Surrogate-model predictions

ML-predicted hybrid DFT (HSE06) predicts that Cl<sub>i</sub>-Mo<sub>Ga</sub> in wurtzite GaN has a pairing energy for neutral defects (> 0 is attractive) of 1.38 eV.

ML-predicted hybrid DFT (HSE06) predicts that Cu on Zr's site next to Zn on Zr's site in HfZrO4 in Pc (an ordered alloy) (remark: shallow levels aren't counted) has an E(−4/−5) - E<sub>VBM</sub> of 3.45 eV.